These calculated values have been blurred a little, so none is exact.

The approximate HSE06 shift of the band offsets (In0.5Al0.5As less In0.5Ga0.5As) for an interfacial Sc impurity occupying the Al, Ga or In site in the In0.5Al0.5As-on-In0.5Ga0.5As(001) heterostructure (1.44×10¹⁴ cm⁻²) is about 0.0 eV.
Next is C in place of Ge or Si at the interface of Si on Si0.75Ge0.25(001) (1.66×10¹⁴ per cm²) (remark: the alloy is an ordered stand-in), where approximate HSE06 puts the shift of the band offsets (Si less Si0.75Ge0.25) at about 0.0 eV.
In the approximate r2SCAN description of tin occupying Ge or Si lattice sites at the interface of Si0.5Ge0.5 on (110)-oriented silicon (0.6×10¹⁴ cm⁻²) (remark: the alloy is an ordered stand-in), the shift of the band offsets (Si0.5Ge0.5 less Si) is 0.0 eV.
We report the approximate r2SCAN shift of the band offsets (GaAs less Ge) for Sn_Ge at the GaAs/Ge(110) heterointerface (0.73×10¹⁴ cm⁻²) as about -0.01 eV.
